| compound | symmetry | system | method | remark | result |
|---|---|---|---|---|---|
| orthorhombic Nd4GeO8 | Pnma | (100) facet | ML-DFT (r2SCAN) | 4f levels left out | E_vac − E_VBM 5.6 eV |
| K2PuNpAs4S33 | C2/c | - | ML-r²SCAN+rVV10 | - | incompressibility 14 GPa |
| Zn (0001) coating on TiO2 (001) (anatase structure) | - | - | ML-r²SCAN+rVV10 with HSE06 band edges | - | ΦBn 0.1 eV |
| Fm-3m CdO(100) on Pm-3m SrTiO3(110) | - | - | ML-r²SCAN+rVV10 with HSE06 band edges | - | valence band offset ΔEv (positive if lower in the substrate) 0.1 eV |
| YPt2 on 4H-SiC(000-1) | - | - | ML-r²SCAN with HSE06 band edges | this method failed a lab check | ΦBn 1.1 eV |
| CrB-type TaB (111)/orthorhombic AlInN2 (010) [wurtzite (10-10)] interface | - | - | ML-r²SCAN+rVV10 with HSE06 band edges | this method failed a lab check | ΦBn 0.4 eV |
| orthorhombic BaC2S6 | Cmce | - | ML-DFT (r2SCAN) | - | ΔHf -0.5 eV atom⁻¹ |
| monoclinic ordered In0.8Al0.2N | Cm | - | ML-r²SCANh | without LO-TO splitting | ω_max(Γ) 693 cm-1 |